Estimates for ideal, clean interfaces

ML-estimated r²SCAN+rVV10 predicts that the Ti5Se4(110) [I4/m]/C(0001) [P6_3/mmc] interface has a work of separation of 0.35 J/m².

ML-estimated r²SCAN+rVV10 gives the TbZn(111) [Pm-3m]/MgBr2(0001) [P-3m1] interface (remark: this method failed a lab check: work of separation) a work of separation of 0.74 J/m².

ML-estimated r²SCAN+rVV10 predicts that Rh(111) on B-ended MgB2(10−14) (aluminium diboride structure) (remark: this method has passed no lab check, and failed one on pairs that react) has a work of separation of 3.96 J/m².

ML-estimated r²SCAN+rVV10 predicts that C2/m Sr2Ru3O10(10-1) on Pm-3m TmTl(100) has a work of separation of 5.73 J/m².

ML-estimated r²SCAN+rVV10 predicts that Be(0001) on TiO2(101) (rutile structure) (remark: this method failed a lab check: a work of adhesion's change between two substrates) has a work of separation of 1.67 J/m².

ML-estimated r²SCAN+rVV10 gives the Co2MnGa(100) [Fm-3m]/BaSnO3(100) [Pm-3m] interface (remark: this method failed a lab check: work of separation) a work of separation of 2.94 J/m².

ML-estimated r²SCAN+rVV10 predicts that Pm-3m PdCu3(100) on I4/mmm TiAl3(001) has a work of separation of 4.7 J/m².

ML-estimated r²SCAN+rVV10 predicts that the Tc(0001) [P6_3/mmc]/V3Ge(110) [Pm-3n] interface has a work of separation of 5.42 J/m².

ML-estimated r²SCAN+rVV10 predicts that the HoRh(100) [Pm-3m]/NbAs(103) [I4_1md] interface has a work of separation of 3.27 J/m².

ML-estimated r²SCAN+rVV10 gives the ZrTe(10-10) [P-6m2]/Ba3SnO(100) [Pm-3m] interface a work of separation of 1.35 J/m².

ML-estimated r²SCAN+rVV10 gives P6/mmm VB2(10-12) on P63/mmc Er(0001) a work of separation of 4.05 J/m².

ML-estimated r²SCAN+rVV10 gives the LuMg(100) [Pm-3m]/Zr5Te4(100) [I4/m] interface a work of separation of 1.31 J/m².

ML-estimated r²SCAN+rVV10 predicts that the PdAs2(111) [Pa-3]/Ta4AlC3(0001) [P6_3/mmc] interface has a work of separation of 3.56 J/m².

ML-estimated r²SCAN+rVV10 gives the PtSi(100) [Pnma]/La(100) [Fm-3m] interface a work of separation of 3.52 J/m².

ML-estimated r²SCAN+rVV10 gives the MoB2(10-14) [R-3m]/Ir(111) [Fm-3m] interface a work of separation of 4.24 J/m².

ML-estimated r²SCAN+rVV10 gives the Mo3Al2C(100) [P4_132]/LiPd(0001) [P-6m2] interface a work of separation of 3.33 J/m².

ML-estimated r²SCAN+rVV10 predicts that C2/m Ni3Sn4(001) on Pm-3m FeRh(100) has a work of separation of 3.27 J/m².

ML-estimated r²SCAN+rVV10 predicts that Pb(111) on CaF2(111) (fluorite structure) (remark: this method failed a lab check: a work of adhesion's change between two substrates) has a work of separation of 0.27 J/m².

ML-estimated r²SCAN+rVV10 predicts that the Co2FeSi(111) [Fm-3m]/PbTe(100) [Fm-3m] interface (remark: this method failed a lab check: work of separation) has a work of separation of 2.09 J/m².

ML-estimated r²SCAN+rVV10 gives I4/mcm SrS2(100) on R-3m KPrO2(10-14) a work of separation of 0.58 J/m².

ML-estimated r²SCAN+rVV10 predicts that the PtSe2(0001) [P-3m1]/TaNi2(112) [I4/mmm] interface has a work of separation of 2.21 J/m².

ML-estimated r²SCAN+rVV10 gives the Co2MnGa(111) [Fm-3m]/Mo3Ga(100) [Pm-3n] interface a work of separation of 5.07 J/m².

ML-estimated r²SCAN+rVV10 predicts that the GdInO3(10-10) [P6_3cm]/Ba2PdF6(100) [Cmce] interface has a work of separation of 1.7 J/m².

ML-estimated r²SCAN+rVV10 gives AgMg(110) in contact with RhSi(110) (remark: this method has passed no lab check, and failed one on pairs that react) a work of separation of 2.28 J/m².

ML-estimated r²SCAN+rVV10 gives the YCu5(0001) [P6/mmm]/Ca2ZnN2(001) [I4/mmm] interface (remark: this method failed a lab check: work of separation) a work of separation of 1.33 J/m².

ML-estimated r²SCAN+rVV10 predicts that Be(0001) in contact with V-terminated VB2(0001) (remark: this method has passed no lab check, and failed one on pairs that react) has a work of separation of 4.8 J/m².

ML-estimated r²SCAN+rVV10 gives the CoSi(110) [P2_13]/RbH(110) [Fm-3m] interface (remark: this method failed a lab check: work of separation) a work of separation of 1.01 J/m².

ML-estimated r²SCAN+rVV10 gives the CuInO2(01-12) [R-3m]/ZrGeO4(112) [I4_1/a] interface a work of separation of 2.09 J/m².

ML-estimated r²SCAN+rVV10 predicts that P-6m2 ZrTe(10-10) on Cmcm YGe3(010) has a work of separation of 1.93 J/m².

ML-estimated r²SCAN+rVV10 predicts that La(001) in contact with MoO2(010) (remark: this method has passed no lab check, and failed one on pairs that react) has a work of separation of 2.97 J/m².

ML-estimated r²SCAN+rVV10 gives the Hf2S(0001) [P6_3/mmc]/W2C(010) [Pbcn] interface a work of separation of 5.21 J/m².

ML-estimated r²SCAN+rVV10 gives the YSi(111) [Cmcm]/LaInO3(100) [Pnma] interface (remark: this method failed a lab check: work of separation) a work of separation of 1.95 J/m².